rutile-type GeO₂(101) covered by Ga(010) | ML-r2SCAN+rVV10 with HSE06 band edges | electron barrier: 0.50 eV
Na₂O(111) covered by CuAu(101) | ML-r2SCAN+rVV10 with HSE06 band edges | electron barrier: 2.60 eV
Zr-terminated CaZrO₃(010) covered by Rh(001) | ML-r2SCAN+rVV10 with HSE06 band edges | electron barrier: 2.73 eV
Ta₂O₅(111) covered by Ni(001) | ML-r2SCAN+rVV10 with HSE06 band edges | electron barrier: 1.11 eV